Crystal  Symmetry  Theory  Conduction-band effective mass [m_e]
ErMo(CN)8·4H2O  P4/nmm  ML-r2SCAN+rVV10  17.7
La3NbO4Br6  P6_3/m  ML-r2SCAN+rVV10  4.8
C14H18Cl2Ru2  C2  ML-r2SCAN+rVV10  5.1
C10H9Br4N3Pt  P2_1/m  ML-r2SCAN+rVV10  2.61
thallium yttrium titanium selenide (Tl3Y3TiSe8)  Cmmm  ML-r2SCAN+rVV10  1.72
cobalt iridium oxide (Co2IrO4)  C2/m  ML-r2SCAN+U  3.1
sodium strontium gold sulfide (NaSrAuS2)  P1  ML-r2SCAN+rVV10  0.52
lithium cadmium ruthenium bromide (Li4Cd2RuBr10)  Cmmm  ML-r2SCAN  1.56
Ba4Hf3GeO12  Amm2  ML-r2SCAN  0.63
calcium magnesium tungstate  Fm-3m  ML-r2SCAN  1.39
BaSrNF  R3m  ML-r2SCAN+rVV10  0.56
P5N5Br10  P-1  ML-r2SCAN+rVV10  1.91
Mn8O13F3  Pm  ML-r2SCAN+U  1.76
K2Rb3NaNp2O10  P-1  ML-r2SCAN  35
Rb3IrH6  Fm-3m  ML-r2SCAN  0.67
Na2MoSe2S  C2/m  ML-r2SCAN+rVV10  2.29
Zr2O(PO4)2  Cmce  ML-r2SCAN  2.59
NaLi3CuAgSb2  Pmm2  ML-r2SCAN+rVV10  0.32
Ni2YO2(BO3)  Pbam  ML-r2SCAN+U  5.4
C4H7N3O4S  P2_1/c  ML-r2SCAN+rVV10  7.9
Zr2AlSn4Bi3S12O6  Cmc2_1  ML-r2SCAN+rVV10  0.56
Cs2NpB2O7  C2/c  ML-HSE06 with spin-orbit coupling where it matters, over all directions  8.0
Sr3SbNb3O12  C2/m  ML-r2SCAN  1.05
YPaS4  C2/m  ML-r2SCAN+rVV10  5.1